A fitted model's guesses for possibly hypothetical materials:

When a-Co59Nb24Ta17 is calculated with ML-r²SCAN (remark: a learned potential made the glass; the modulus is about 15% above a fully relaxed glass's), the elastic modulus (E) is 153 GPa.